Approximate values from a learned model for materials that may not exist

Q: What does ML-DFT (r2SCAN) give for the (112) surface of SmNbN2 in Pnma?
A: The work function is 3.44 eV.

Task: estimate the ML-DFT (r2SCAN) result for LaPtZn₂Ga in No. 44.
Answer: bare plasma frequency ω_pl 5.13 eV